Estimates for ideal, clean interfaces

We ran ML-predicted r2SCAN+rVV10 on R-3m RbYS2(0001) on Fm-3m Na2O(111) and found that its separation work is 0.27 J/m².
We ran ML-predicted r2SCAN+rVV10 on the LaN(100)/RbAlF4(111) interface and found that its separation work is 0.73 J/m².